ML-DFT (r2SCAN) predicts that CaPt4P12 (Im-3) has a plasma frequency of 2.48 eV. ML-DFT (r2SCAN) gives Fe2RhIr3 (Cmmm, #65) a plasma frequency of 3.66 eV.